Estimates, from a fitted model

# ML-estimated direct band gap [eV]; ML-estimated shear modulus [GPa]
Ba₃Ag₂Ge₂S₈: 3.0, 21
zinc erbium copper selenide ZnErCuSe₃: 2.0, 26
MoO₄Pr: 1.6, 54
Zn0.82Mg0.18O: 3.4, 45
titanium silver selenide TiAg₄Se₄ [F-43c]: 1.5, 13
zinc cobalt oxide ZnCoO₃ [Pnma]: 1.5, 65
GaP₀.₉₉Bi₀.₀₁: 2.4, 54
N₃SmW: 2.1, 90